Estimated by a model fitted to DFT

{"formula": "VTc(110) grown on Cu₃Au(111)", "xc": "ML-estimated r²SCAN+rVV10", "work of separation [J/m²]": 3.72}
{"formula": "ZrTe(11-20) grown on Ca₃SnO(110)", "xc": "ML-estimated r²SCAN+rVV10", "remark": "this method failed a lab check: work of separation", "work of separation [J/m²]": 1.37}
{"formula": "FePt(001) grown on ScAlN₂(110) [wurtzite (10-10)]", "xc": "ML-estimated r²SCAN+rVV10", "remark": "this method failed a lab check: work of separation", "work of separation [J/m²]": 2.5}
{"formula": "P42/mnm MoO2(100) on Imm2 SrSi6N8(100)", "xc": "ML-estimated r²SCAN+rVV10", "remark": "this method failed a lab check: work of separation", "work of separation [J/m²]": 2.83}